Calculated results with some random noise added

wurtzite GaN, In_Ga-O_N complex; approximate HSE06; binding energy of the complex formed via In_Ga(0) + O_N(+1) → In_Ga–O_N(+1) 0.44 eV
zinc-blende ZnS, Ag_Zn-V_Zn pair; approximate HSE06 (remark: the host may rearrange around Ag_Zn–v_Zn(0); Ag_Zn–v_Zn can rearrange into a lower defect); binding energy in the neutral charge state 0.82 eV
wurtzite AlN, vacancy left by a missing N atom and Y occupying one Al site side by side; approximate HSE06; binding energy associated with Y_Al(0) + v_N(+2) → Y_Al–v_N(+2) 0.75 eV
zircon-type ZrSiO4, Y_Zr substitutional defect and the Y_Zr substitutional defect side by side; approximate HSE06; binding energy (positive if they attract) (Fermi level at the host's own trapped electron's level) -0.66 eV
monoclinic HfO2, oxygen vacancy paired with interstitial hydrogen; approximate HSE06; energy lowering upon pairing, v_O(-1) + H_i(-1) → v_O–H_i(-2) 0.86 eV
α-Al2O3, Cl on O's site next to a vacancy of Al; approximate HSE06 (remark: Cl_O–v_Al can rearrange into a lower defect; v_Al can rearrange into a lower defect); complex binding energy for total charge -2 2.89 eV
4H-SiC, single Si vacancy and Cl on the C sublattice side by side; approximate HSE06 (remark: v_Si can rearrange into a lower defect); Fermi-level-dependent binding energy at mid-gap 5.04 eV
silicon, N on Si's site next to interstitial F; approximate HSE06; Fermi-level-dependent binding energy at the conduction band's bottom 1.49 eV
periclase (MgO), Ti on Mg's site next to a vacancy of O; approximate HSE06; binding energy (attraction positive) for Ti_Mg(0) + v_O(0) + e⁻ → Ti_Mg–v_O(-1) 0.96 eV
zinc-blende CdTe [F-43m], Ag_Cd substitution next to a vacant Cd site; approximate HSE06 (remark: Ag_Cd–v_Cd can rearrange into a lower defect); pair binding energy at total charge -2 0.04 eV
rhombohedral LaAlO3, nearest-neighbour pair of a single Ca atom replacing La and the V_O defect; approximate HSE06; fixed-charge binding energy for Ca_La(-1) + v_O(+2) → Ca_La–v_O(+1) 0.56 eV
anatase TiO2, N_O-N_O pair; approximate HSE06 (remark: a level of N_O–N_O may be missing); equilibrium binding energy at mid-gap 2.18 eV
beta-Si3N4, P on Si's site next to a vacancy of Si; approximate HSE06 (remark: the host may rearrange around P_Si–v_Si(0); P_Si–v_Si can rearrange into a lower defect; v_Si can rearrange into a lower defect); binding energy of the pair in charge state 0 1.45 eV
zinc-blende GaAs, complex of substitutional N on the As site and the Si-on-Ga substitution at nearest-neighbour separation; approximate HSE06; neutral-state association energy 0.23 eV
hafnon, HfSiO4, N on O's site next to P on Si's site; approximate HSE06; binding energy associated with N_O(-1) + P_Si(-1) → N_O–P_Si(-2) 0.64 eV
cubic Y2O3, first-neighbour pair formed by F on the O sublattice and F on the O sublattice; approximate HSE06; charge-conserving binding energy for F_O(+1) + F_O(+1) → F_O–F_O(+2) -0.6 eV